The numbers that follow are not calculations or measurements: all are machine-learned estimates of what the specified method would give. Some random noise has been added.

Going by ML-estimated HSE06, the binding energy (drop in energy from two distant neutral defects to one neutral pair) for the Bi-on-Al substitution directly beside interstitial vanadium in α-Al2O3 should be 1.18 eV.
If you need the pair binding energy (neutral charge states, negative if unbound) for the nearest-neighbour pair of Cr at an interstitial site and As substituting for S in bulk 2H-MoS2, ML-estimated HSE06 gives 1.1 eV.
We report the ML-estimated HSE06 binding energy (neutral pair relative to its separate neutral parts, positive if bound) for a pair of adjacent defects in LaAlO3 comprising the F-on-O substitution and the O interstitial as 3.8 eV.
Note on a defect pair in Y2O3 with Co at an interstitial site next to one C atom in place of a host O atom: binding energy (drop in energy from two distant neutral defects to one neutral pair) with ML-estimated HSE06 is about 5.6 eV.
This section concerns a pair of adjacent defects in zircon, ZrSiO4 comprising substitutional Se on the O site and one Cd atom in place of a host Si atom, whose pairing energy (isolated neutral defects minus neutral pair, positive if bound) in ML-estimated HSE06 is 3.0 eV.
For the 1NN complex of substitutional Mg on the Cu site with Sb at a site normally held by O in Cu2O, we find the ML-estimated HSE06 pair dissociation energy (energy needed to split the neutral pair into isolated neutral defects) to be 0.8 eV.
For reference, the ML-estimated HSE06 pair binding strength (energy by which the neutral pair lies below its separate neutral constituents) for the 1NN complex of one P atom in place of a host O atom with a single Ni interstitial in ZnO is about 2.31 eV.
Our ML-estimated HSE06 estimate of the binding energy for one Te atom in place of a host Se atom as a nearest neighbour of Cl substituting for Se in monolayer WSe2 (remark: all defects neutral) is about 0.3 eV.
For an interstitial S atom next to F occupying one As site in zinc-blende GaAs, ML-estimated HSE06 gives the binding energy (drop in energy from two distant neutral defects to one neutral pair) as 3.9 eV.
The ML-estimated HSE06 pair binding energy (energy of the isolated neutral defects minus that of the neutral pair) for a complex of one Ta atom in place of a host Ge atom and substitutional Ti on the Ge site at nearest-neighbour separation in GeO2 (P42/mnm) is 0.74 eV.
In the ML-estimated HSE06 description of the Se_C substitutional defect next to one Au atom in place of a host Si atom in 3C-SiC, the binding energy (neutral pair relative to its separate neutral parts, positive if bound) is 3.0 eV.
